{"formula": "La3Cu2Sn2", "sg": "Cmmm", "xc": "ML-r²SCAN", "shear modulus [GPa]": 27.2}